These calculated values have been blurred a little, so none is exact

approximate HSE06 gives Si on Hf's site next to a vacancy of O in monoclinic HfO2 a binding energy (positive if they attract) (between neutral defects) of 1.32 eV.